Rough figures, taken from calculations and perturbed at random

## α-quartz SiO2, Mg on Si's site next to interstitial K
approximate HSE06 results
0/-1 level, VBM-referenced: 2.3 eV

## wurtzite GaN, Mg_Ga-V_N pair
approximate HSE06 results
position of the +2/0 level above the VBM: 0.79 eV